Within ML-r2SCAN+rVV10, P63/mmc MoS2(0001) on I-42m Cu2WS4(001), fit 2 is found to have an interface dipole Δ of 0.11 eV.